Values estimated by a neural network for real and hypothetical materials (not first-principles results)

Calculations on amorphous Ge9Si11S80 (at.%) with an ML model of a learned potential yield a density of 1.93 g/cm³.
Calculations on a (10-1)-oriented monoclinic Ba6PdAg2 surface [P21/c, No. 14] with ML-RPBE yield an adsorption energy of N by RPBE of -0.67 eV.
With ML-HSE06 with spin–orbit coupling, we obtain for the In0.75Ga0.25As0.75Sb0.25–In0.125Ga0.875As0.125Sb0.875 heterointerface, strained to InP (001) (remark: this method failed a lab check) a hole barrier from the first layer into the second of -0.39 eV.
With ML-r2SCAN meta-GGA, we obtain for the (12-1) surface of CaMnFeO3 [P21/m] an ionization potential of 3.06 eV.
With ML-r2SCAN with HSE06 band edges, we obtain for NbPd3 deposited on ZnO(000-1) (remark: this method failed a lab check) an electron barrier of 0.44 eV.
Calculations on Fm-3m SrO(100) covered by Fm-3m CoSi2(111) with ML-r2SCAN+rVV10 with HSE06 band edges (remark: this method failed a lab check) yield an electron barrier of 1.90 eV.
With ML-r2SCAN meta-GGA, we obtain for tetragonal Tb2InGe2 [P4/mbm, No. 127] a bulk modulus of 76 GPa.
Calculations on Sc3In deposited on diamond(001) with ML-r2SCAN with HSE06 band edges (remark: this method failed a lab check) yield an electron barrier of 3.93 eV.
Calculations on a (210)-oriented pyrochlore dysprosium titanate surface (from the bulk band edges) with ML-HSE06 hybrid DFT (remark: 4f levels left out) yield an ionization potential of 7.20 eV.
Calculations on monoclinic BaMnZn11 [C2/m, No. 12] with ML-r2SCAN meta-GGA yield a plasma frequency of 3.29 eV.
Calculations on the (001) surface of SrHf2O5 [P21/c] with ML-r2SCAN meta-GGA yield an ionization potential of 5.88 eV.
Calculations on Y2TeO6 [P212121] with ML-r2SCAN meta-GGA yield a hole mass of 13.7 m_e.